Approximate values from a learned model for known or invented materials (not first-principles results)

[ML-r²SCAN+rVV10 with HSE06 band edges] I41/amd TbAsO4(110) on Fm-3m SrO(100) (remark: 4f levels left out): valence band offset Ev(TbAsO₄) − Ev(SrO) = -2.4 eV
[ML-r²SCAN+rVV10 with HSE06 band edges] trigonal SrMg₂N₂(0001) on top of trigonal barium antimonate (10-11): valence band offset Ev(SrMg₂N₂) − Ev(BaSb₂O₆) = 3.2 eV
[ML-r²SCAN+rVV10 with HSE06 band edges] P42/mnm CoF2(110) on Pm-3m Ca3SnO(100): valence band offset Ev(CoF₂) − Ev(Ca₃SnO) = -3.6 eV
[ML-r²SCAN+rVV10 with HSE06 band edges] cubic ceria(110) on top of cubic rubidium hexachloroplumbate (110): valence band offset Ev(CeO₂) − Ev(Rb₂PbCl₆) = 1.2 eV
[ML-r²SCAN+rVV10 with HSE06 band edges] P41212 SiO2(101) on P63/mmc AgAlO2(10-10): valence band offset Ev(SiO₂) − Ev(AgAlO₂) = -2.2 eV
[ML-r²SCAN+rVV10 with HSE06 band edges] cubic argon(100) on top of cubic strontium fluoride (111), coincidence cell 3: valence band offset Ev(Ar) − Ev(SrF₂) = -1.7 eV
[ML-r²SCAN+rVV10 with HSE06 band edges] orthorhombic magnesium silicon nitride (100) on top of rhombohedral cadmium cyanamide (01-12): valence band offset Ev(MgSiN₂) − Ev(CdCN₂) = -0.1 eV
[ML-r²SCAN+rVV10 with HSE06 band edges] rhombohedral barium hexafluorosilicate (11-20) on top of trigonal praseodymium oxysulfide (0001) (remark: 4f levels left out): valence band offset Ev(BaSiF₆) − Ev(Pr₂O₂S) = -4.6 eV
[ML-r²SCAN+rVV10 with HSE06 band edges] orthorhombic strontium zirconate (101) on top of rhombohedral sodium nitrate (10-14): valence band offset Ev(SrZrO₃) − Ev(NaNO₃) = 1.3 eV
[ML-r²SCAN+rVV10 with HSE06 band edges] tetragonal lead chlorofluoride (001) on top of orthorhombic ruthenium diphosphide (101): valence band offset Ev(PbClF) − Ev(RuP₂) = -2.7 eV
[ML-r²SCAN+rVV10 with HSE06 band edges] Fd-3m La2Zr2O7(110) on Pnma SrSnO3(010): valence band offset Ev(La₂Zr₂O₇) − Ev(SrSnO₃) = 0.0 eV
[ML-r²SCAN+rVV10 with HSE06 band edges] Pm-3m BaSnO3(100) on F-43m VFeSb(100), fit 2: valence band offset Ev(BaSnO₃) − Ev(VFeSb) = -2.3 eV